1. Ca3TeAsSe4 (space group P4/mbm, no. 127): ML-r2SCAN+rVV10 energy of formation -1.38 eV per atom
2. SrHfAg2As8 (space group R-3m): ML-r2SCAN+rVV10 energy of formation -0.33 eV per atom
3. Co5Pd10B (space group I4): ML-DFT (r2SCAN) energy of formation -0.02 eV per atom
4. Ba3Ir4Ga4 (space group Imma, no. 74): ML-DFT (r2SCAN) energy of formation -0.53 eV per atom
5. La6Mg2Nb4GeRh3 (space group P2/m): ML-DFT (r2SCAN) energy of formation -0.37 eV per atom
6. Zn4SnO5 (space group Iba2, no. 45): ML-r2SCAN+rVV10 energy of formation -1.55 eV per atom
7. La2IrSb3O12 (space group P-1): ML-r2SCANh energy of formation -2.10 eV per atom
8. Ce2PtGe2 (space group C2/m, no. 12): ML-DFT (r2SCAN) energy of formation -1.04 eV per atom
9. ordered Hf2.5Zr2.5Ga3 (space group Amm2, no. 38): ML-DFT (r2SCAN) energy of formation -0.56 eV per atom
10. Cu6MgNbSe8 (space group P-4m2, no. 115): ML-DFT (r2SCAN) energy of formation -0.52 eV per atom
11. CaMoB4 (space group P6/mmm): ML-DFT (r2SCAN) energy of formation -0.41 eV per atom
12. EuGd(AsO4)2 (space group I-4m2, no. 119): ML-DFT (r2SCAN) energy of formation -2.42 eV per atom